Estimates, from a fitted model

Columns: ML-estimated fundamental gap [eV]; ML-estimated formation enthalpy per atom [eV/atom]; ML-estimated maximum zone-centre phonon frequency [cm⁻¹]
WSe1.4Te0.6: 1.38 -0.47 300
Ba2NF: 1.93 -1.99 341
SnSi0.94Ge0.06Te3: 0.63 -0.23 462
Cu1.8Ni0.2O: 2.41 -0.65 616
BBaFSe: 2.86 -2.27 921
K4Fe2S5 (space group P-1): 1.40 -1.13 400
Cs2KGaCl6: 5.37 -2.04 321
SrPr0.3Gd0.7CoO4: 1.99 -2.77 685
RbAsPbO4: 3.89 -1.66 853
ZnCuSiS4: 2.60 -0.78 518
Sr3Mg4Sb2N8: 2.06 -0.67 741
Sc2VP0.5As0.5O8: 3.81 -2.96 1006
Al0.22CuIn0.78S2: 1.72 -0.70 429
PrCd2.7Zn0.3P3: 0.84 -0.61 301
Bi0.06Sb1.94O5 (space group Pbam): 3.34 -1.46 897
Ba4V3Ga2ClO14: 3.26 -2.84 942